According to ML-r2SCAN+rVV10 with HSE06 band edges, Ta2Se/monolayer phosphorene (remark: this method failed a lab check) has a barrier height ΦBn of 0.31 eV.
According to ML-r2SCAN+rVV10 with HSE06 band edges, monolayer BiOBr on Zr(0001) (remark: this method failed a lab check) has a barrier height ΦBn of -0.57 eV.
At the ML-r2SCAN+rVV10 with HSE06 band edges level, monolayer MoSSe (S side down) on Ni(111) (remark: this method failed a lab check) shows a barrier height ΦBn of 0.66 eV.
At the ML-r2SCAN+rVV10 with HSE06 band edges level, Sn(101)/monolayer WSi2N4 (remark: this method failed a lab check) shows a barrier height ΦBn of 1.09 eV.
At the ML-r2SCAN+rVV10 with HSE06 band edges level, monolayer ZrNCl on W(111) (remark: this method failed a lab check) shows a barrier height ΦBn of -0.07 eV.
According to ML-r2SCAN+rVV10 with HSE06 band edges, monolayer SnO on W(110) (remark: this method failed a lab check) has a barrier height ΦBn of 1.75 eV.
According to ML-r2SCAN+rVV10 with HSE06 band edges, Nb2CS2/monolayer ZrS3 (remark: this method failed a lab check) has a barrier height ΦBn of 1.04 eV.
At the ML-r2SCAN+rVV10 with HSE06 band edges level, NbSe2/monolayer WSe2 (remark: this method failed a lab check) shows a barrier height ΦBn of 1.85 eV.
At the ML-r2SCAN+rVV10 with HSE06 band edges level, Tl(0001)/monolayer Bi2Se3 (remark: this method failed a lab check) shows a barrier height ΦBn of -0.89 eV.
According to ML-r2SCAN+rVV10 with HSE06 band edges, Zn(0001)/monolayer PdS2 (remark: this method failed a lab check) has a barrier height ΦBn of 0.49 eV.
According to ML-r2SCAN+rVV10 with HSE06 band edges, HfN(100)/monolayer InSe (remark: this method failed a lab check) has a barrier height ΦBn of 0.43 eV.
At the ML-r2SCAN+rVV10 with HSE06 band edges level, monolayer MoS2 on Ga(010) (remark: this method failed a lab check) shows a barrier height ΦBn of 0.53 eV.
At the ML-r2SCAN+rVV10 with HSE06 band edges level, Al(110)/monolayer HfS2 (remark: this method failed a lab check) shows a barrier height ΦBn of 0.26 eV.
According to ML-r2SCAN+rVV10 with HSE06 band edges, monolayer MoTe2 on In(001) (remark: this method failed a lab check) has a barrier height ΦBn of 0.46 eV.
According to ML-r2SCAN+rVV10 with HSE06 band edges, VS2/monolayer MoSi2N4 (remark: this method failed a lab check) has a barrier height ΦBn of 1.86 eV.
According to ML-r2SCAN+rVV10 with HSE06 band edges, Al(100)/monolayer BiOCl (remark: this method failed a lab check) has a barrier height ΦBn of -0.20 eV.